* BiNi2As [Pbcm, #57], Bi and Ni on each other's sites, charge: 0: ML-r²SCAN defect formation energy E_form of a closely spaced antisite pair 3.05 eV
* Al7NaN8 [Cm, #8], Al and Na on each other's sites, charge: 0: ML-r²SCAN defect formation energy E_form of a closely spaced antisite pair 1.27 eV
* Mn2Si [Fddd, #70], Si and Mn on each other's sites, charge: 0: ML-r²SCAN defect formation energy E_form of a closely spaced antisite pair 1.91 eV
* In4NiLa [Cmcm, #63], In and Ni on each other's sites, charge: 0: ML-r²SCAN defect formation energy E_form of a closely spaced antisite pair 1.56 eV
* ThMg6O8 [P4/nmm, #129], Th and Mg on each other's sites, charge: 0: ML-r²SCAN defect formation energy E_form of a closely spaced antisite pair 1.73 eV
* La5In3O [I4/mcm], La and O on each other's sites, charge: 0: ML-r²SCAN defect formation energy E_form of a closely spaced antisite pair 4.85 eV
* Ca2ScUO6 [P21/c], Sc and U on each other's sites, charge: 0: ML-r²SCAN defect formation energy E_form of a closely spaced antisite pair 1.03 eV
* Cu5Ge2S7 [C2, #5], Cu and Ge on each other's sites, charge: 0: ML-r²SCAN defect formation energy E_form of a closely spaced antisite pair 1.30 eV
* CaBSc [Pnma, #62], Sc and Ca on each other's sites, charge: 0: ML-r²SCAN defect formation energy E_form of a closely spaced antisite pair 0.84 eV
* SnCu2Te3 [Imm2, #44], Cu and Sn on each other's sites, charge: 0: ML-r2SCAN+rVV10 defect formation energy E_form of a closely spaced antisite pair 1.06 eV
* CdFr2Te2 [Ibam, #72], Fr and Cd on each other's sites, charge: 0: ML-r2SCAN+rVV10 defect formation energy E_form of a closely spaced antisite pair 2.39 eV
* BiAg2Na4P [Amm2, #38], Ag and Na on each other's sites, charge: 0: ML-r²SCAN defect formation energy E_form of a closely spaced antisite pair 0.98 eV
* Ti2ZnB2 [P-6m2], Zn and Ti on each other's sites, charge: 0: ML-r²SCAN defect formation energy E_form of a closely spaced antisite pair 2.83 eV
* SnV3N [Cmcm, #63], N and Sn on each other's sites, charge: 0: ML-r²SCAN defect formation energy E_form of a closely spaced antisite pair 3.61 eV
* ZnCo2Hf3 [P4/mmm, #123], Co and Zn on each other's sites, charge: 0: ML-r²SCAN defect formation energy E_form of a closely spaced antisite pair 0.29 eV
* CuPd3SrB [P6/mmm, #191], Sr and Pd on each other's sites, charge: 0: ML-r²SCAN defect formation energy E_form of a closely spaced antisite pair 3.77 eV
* Ta2Cr2N3 [C2/m], Cr and Ta on each other's sites, charge: 0: ML-r²SCAN defect formation energy E_form of a closely spaced antisite pair 1.32 eV
* Ag6Ga4Al2Te3S9 [Cc, #9], Al and Ga on each other's sites, charge: 0: ML-r²SCAN defect formation energy E_form of a closely spaced antisite pair -0.01 eV
* Ta19C20 [P4/m, #83], C and Ta on each other's sites, charge: 0: ML-r²SCAN defect formation energy E_form of a closely spaced antisite pair 12.20 eV
* AlPt [P2_13, #198], Al and Pt on each other's sites, charge: 0: ML-r²SCAN defect formation energy E_form of a closely spaced antisite pair 3.25 eV
* ZrYLiON2 [P3m1, #156], Li and N on each other's sites, charge: 0: ML-r²SCAN defect formation energy E_form of a closely spaced antisite pair 4.72 eV
* Mg3Sc2Si3O12 [Ia-3d], Mg and Sc on each other's sites, charge: 0: ML-r²SCAN defect formation energy E_form of a closely spaced antisite pair 0.95 eV
* Bi2Ni4GaSb3 [P-31m, #162], Bi and Ga on each other's sites, charge: 0: ML-r2SCAN+rVV10 defect formation energy E_form of a closely spaced antisite pair 0.47 eV
* La2SiC [Cmcm], Si and La on each other's sites, charge: 0: ML-r²SCAN defect formation energy E_form of a closely spaced antisite pair 4.92 eV